Estimates, from a fitted model

# ML-estimated band gap [electron volts]; ML-estimated formation enthalpy [eV atom⁻¹]; ML-estimated bulk modulus B [GPa]; ML-estimated thermal conductivity [W/(m K)]; ML-estimated Debye temperature Θ_D [K]
WTe3Pb2O11: 3.47 -1.4 47.5 0.92 230
CoPO: 0.86 -1.2 189 15.5 640
GeIr2O5: 1.94 -1.1 207 11.4 370
orthorhombic CdMo0.08Cr1.92O4 [No. 63]: 2.49 -2.1 196 6.1 440
AgSn2As3O12: 3.30 -1.5 99 4.20 390
rhombohedral Cd(BiTe2)2 [No. 166]: 0.30 -0.26 36.5 0.85 160
Si0.2Sn0.8O2: 4.14 -2.2 214 23.1 570
Al2Ag2Bi2S3F8: 2.53 -2.1 52 0.83 270
Al1.9Sc0.1ZnS4: 3.50 -1.3 93 3.54 430
BaY2MgO5: 5.26 -3.5 124 2.37 460
In5NbO10: 3.53 -2.1 176 2.88 420
WSe0.99Te1.01: 1.08 -0.36 48.0 13.0 200
K2Dy4Cu4Se9: 1.59 -1.5 48.3 1.16 220
RbAg5Te3: 0.61 -0.34 34.6 0.193 140
LiSrBe2B2O6F: 7.37 -3.0 83 2.43 570
K3HoSi3O9: 6.66 -3.1 62 1.92 440